Machine-learning estimates, not calculations

{"compound": "wurtzite AlN", "system": "Mg at a site normally held by Al with the Si_N substitutional defect as its nearest neighbour", "method": "ML-predicted HSE06", "remark": "shallow levels aren't counted", "+2/+1 transition level relative to the CBM (downward) [eV]": 4.04}
{"compound": "BN", "space_group": "F-43m", "system": "nearest-neighbour configuration of the Re_B substitutional defect and C at an interstitial site", "method": "estimated HSE06", "remark": "shallow levels aren't counted", "+2/+1 transition level relative to the CBM (downward) [eV]": 4.1}